Estimates, from a fitted model

# ML-estimated forbidden gap [eV]; ML-estimated formation enthalpy [eV/atom]; ML-estimated bulk modulus B [gigapascals]
PbTe0.55Se0.2975O0.0525S0.1 0.38, -0.43, 43.7
Bi4Te3O4 0.30, -0.8, 67
Pb0.83Ag0.17Se 0.41, -0.42, 49.3
Gd2ZnIrO6 1.10, -2.5, 173
Gd1.8Sc0.2NCl3 3.78, -2.4, 52
CuInS0.68Se1.32 1.10, -0.55, 60
TeBi2S2 0.33, -0.27, 40.1
ZnP1.98As0.02PbO7 (P21/c, No. 14) 4.70, -2.2, 64
La4Fe(LuS5)2 (Pbcm, No. 57) 1.25, -2.2, 73
Y2MnSiSe2S 1.12, -1.5, 68
Zn0.7Mn0.3Te 2.14, -0.57, 42.9
Co2.6Fe0.4Sn2Se2 0.24, -0.28, 103
Sr2ZnP2 1.68, -1.0, 52
ordered CdAg6Te2.5Se1.5 0.52, -0.22, 49.0
RbLi2(ClO3)3 7.91, -0.8, 21.4
Ho(GaS2)3 2.76, -1.3, 54
ErV2SbO8 1.79, -2.6, 127
ordered Mg0.5Hg0.5SnSb2 0.13, -0.10, 46.7
KGa0.98Ge0.02Se2 2.61, -1.1, 24.2
RbCa2Ag3Te4 1.70, -1.0, 34.0
BaMgSO 4.15, -2.5, 64
Li2Hg3Ge2Se8 1.64, -0.52, 34.2
Sr4ZrP4 1.31, -1.3, 49.2
Pb0.4Ca0.282Ba0.018Sr0.3MoO4 3.50, -2.3, 73